{"formula": "Ba₃La₉Pd₃N₅", "sg": "P4₂/mmc", "xc": "ML-r²SCAN+rVV10", "predicted bandgap energy [eV]": 0.00}
{"formula": "gallium niobate (GaNbO₄)", "sg": "C2/m", "case": "aluminum incorporated on the niobium sublattice", "xc": "ML-HSE06 hybrid DFT", "remark": "further charges may be stable", "transition level ε(0/−) measured from the VBM [eV]": 1.57}
{"formula": "Rh(111) on Co-ended CoSi(111) (FeSi structure)", "xc": "ML-r²SCAN+rVV10", "remark": "this method failed a lab check", "work of separation [J m⁻²]": 4.32}
{"formula": "ZrSi deposited on GaN (000-1)", "xc": "ML-r²SCAN with HSE06 band edges", "remark": "this method failed a lab check", "Schottky barrier to the conduction band [eV]": 0.42}